None of the values below was calculated or measured; each is a machine-learned estimate of what the named method would yield. Some random noise has been added.

When Sn(100) on HfN(001) (rock salt type) with 8.9e14 atoms/cm² of N between them (remark: this method has passed no lab check, and failed one on pairs that react) is treated with ML-predicted r2SCAN+rVV10, the impurity-modified work of separation is 1.95 J m⁻².
We consider Cr(110) deposited over Cl at 6.5 atoms per nm² on WB(112) (α-MoB type) (remark: this method has passed no lab check, and failed one on pairs that react), for which the ML-predicted r2SCAN+rVV10 relaxed separation work is 0.40 J m⁻².
Evaluating the segregation energy (final minus initial energy as the dopant leaves the semiconductor interior for the best interface site) for C substituting for Ge at the boundary between Ge(110) and a film of Y3Si5 (remark: an idealized interface) with ML-predicted r2SCAN gives -1.43 eV.
At the ML-predicted r2SCAN+rVV10 level, the relaxed work of separation for Pd(111) on Nb2O5(111) (B-type pentoxide type) with 10.9 atoms/nm² of F between them (remark: this method failed a lab check: a work of adhesion's change between two substrates) is 1.2 J m⁻².
ML-predicted r2SCAN relaxed work of separation for an interface holding 7.5 atoms/nm² of N between Sn(100) and Co-terminated CoSi(111) (FeSi type) (remark: not checked against measurements): about 0.72 J m⁻².
In the ML-predicted HSE06 description of interstitial Mn next to interstitial Mn in h-BN (P63/mmc), the binding energy (positive if they attract) (between neutral defects) is 1.3 eV.
For Ba on In's site next to Sb on O's site in bixbyite In2O3 (Ia-3), the binding energy (positive if they attract) (between neutral defects) at the ML-predicted HSE06 level of theory is about 0.8 eV.
The E_b (positive means attraction) for neutral defects for a hafnium–carbon defect pair (Hf_{Al}–C_{i}) in alpha-aluminium oxide (R-3c, #167), according to ML-predicted HSE06, is 4.39 eV.
This section concerns a nearest-neighbor v_Ge–Co_i pair in zinc-blende GeSi (an ordered alloy), whose binding energy of the complex for neutral pair from neutral constituents (energy released on pairing) in ML-predicted HSE06 is 3.29 eV.
